{"compound": "Mn2PdZn3", "space_group": "P4/mmm", "system": "(112) surface", "method": "ML-r²SCAN", "surface formation energy [J m-2]": 1.5}
{"compound": "SrS₃", "space_group": "Aea2", "system": "As_S", "method": "ML-r2SCAN+rVV10 with HSE06 band edges", "remark": "further charges may be stable", "ε(0/-) − Ev [eV]": 0.9}
{"compound": "KLiCdO₂", "space_group": "C2/m", "method": "ML-r²SCAN", "heat of formation [eV per atom]": -1.5}
{"compound": "RbNaSe₃", "space_group": "Cmc2₁", "method": "ML-r2SCAN+rVV10", "effective hole mass [m_e]": 2.2}
{"compound": "Re(0001) contact to ML HfS₂", "method": "ML-r2SCAN+rVV10", "unrelaxed work of separation W_sep [J m-2]": 1.4}
{"compound": "Cu₂HgSiTe₂Se₂", "space_group": "C2", "system": "Hᵢ", "method": "an ML model of the study of a defect (r2SCAN+rVV10, against HSE06's band edges)", "remark": "further charges may be stable", "E_form (mid-gap Fermi level, growth conditions favoring the defect) [eV]": 1.6}
{"compound": "F4̄3m BP(110) on a Pnma Ba₃GeO(010) substrate", "method": "ML-r2SCAN+rVV10 with HSE06 band edges", "hole barrier from the film into the substrate [eV]": -1.0}
{"compound": "amorphous P59B18Zr15Si8 oxynitride with 72% N", "method": "ML-r2SCAN+rVV10", "remark": "a learned potential made the glass", "mass density (ρ) [g cm⁻³]": 3.3}
{"compound": "SbAsS", "space_group": "P1̄", "method": "ML-HSE06", "clamped-ion dielectric permittivity ε(∞)": 10}
{"compound": "YIn₂Al₆", "space_group": "P6/mmm", "method": "ML-r²SCAN", "Drude plasma frequency [eV]": 6.8}
{"compound": "GeSb4Se7", "space_group": "P-3m1", "system": "Se migration by the vacancy mechanism, charge: -2, path: the easiest", "method": "ML-HSE06 on a learned potential's paths", "diffusion barrier [eV]": 0.9}
{"compound": "Cd(0001) on top of BaO(001)", "method": "ML-r2SCAN+rVV10 with HSE06 band edges", "electron barrier height [eV]": 1.4}
{"compound": "BaRhF₅", "space_group": "C2/c", "method": "ML-r2SCAN+U", "predicted E_gap [eV]": 1.3}
{"compound": "ZrRuS₄ homobilayer", "method": "ML-r2SCAN+rVV10", "remark": "this method failed a lab check", "interlayer separation energy [J m-2]": 0.33}
{"compound": "Zr₄GaC₂As", "space_group": "P6̄m2", "method": "ML-r²SCAN", "predicted E_gap [eV]": 0.0}
{"compound": "TiTaO₄(331) surface", "space_group": "Cmmm", "method": "ML-r2SCAN+rVV10", "E_vac − EF [eV]": 4.2}
{"compound": "SrY₂HfSe₆", "space_group": "C2/m", "method": "ML-r2SCAN+rVV10", "rigidity modulus [GPa]": 23}
{"compound": "KScO₂", "space_group": "R3̄m", "system": "temp. 300 K", "method": "ML-r²SCAN", "isotope-pure lattice thermal conductivity (LTC) [W m-1 K-1]": 11}
{"compound": "Cd₄SbPBr₂", "space_group": "Pc", "method": "ML-r2SCAN+rVV10", "me* [m_e]": 0.16}
{"compound": "Sr3Zn6GeSe10", "space_group": "P-1", "system": "carriers: holes", "method": "ML-HSE06 with spin-orbit coupling where it matters, averaged at 300 K, over all directions", "average hole effective mass (HSE06) [m_e]": 1.2}
{"compound": "CaCoO2", "space_group": "R-3m", "method": "ML-r²SCAN", "isotope-pure κph at T = 300 K, averaged over directions (BTE, r2SCAN) [W m-1 K-1]": 8}
{"compound": "Hf₄CuSi₄ on Si(001)", "method": "ML-r²SCAN", "specific interface energy γi [J m-2]": 1.2}
{"compound": "Cs₄ThMo₄O₁₆(010) surface", "space_group": "P2/c", "method": "ML-r²SCAN", "ionization potential [eV]": 6.2}
{"compound": "MgCu₂Si₂SnSe₆S", "space_group": "Cm", "method": "ML-r²SCAN", "static k value": 14}